These calculated values have been blurred a little, so none is exact

formula; system; functional; remark; -1/-3 ionization level above the VBM [eV]
polar orthorhombic HfO2; F on O's site next to a vacancy of Hf; approximate HSE06; F_O–v_Hf can rearrange into a lower defect; 1.23